| compound | symmetry | case | functional | electron work function [eV] |
|---|---|---|---|---|
| AsGa3La3Te3 | Immm | (001) surface | ML-r2SCAN+rVV10 | 4.54 |